Au (001) in contact with B-type pentoxide-type Ta₂O₅ (111) was studied in ML-r²SCAN+rVV10 (remark: this method failed a lab check), where its W_sep equals 0.6 J m-2.

SrZr(PO₄)₂ (space group No. 164) was studied in ML-r2SCAN, where its formation energy per atom equals -3.0 eV per atom.

Within ML-r2SCAN, AlTc on an a-Al₂O₃ substrate, with 4.5 interfacial O atoms per nm² (remark: a learned potential made the glass) is found to have a work of separation with slabs frozen at the interface geometry of 2.6 J m-2.

TiCu₃Si₃ (space group No. 31) was studied in ML-r2SCAN, where its bulk modulus B equals 140 GPa.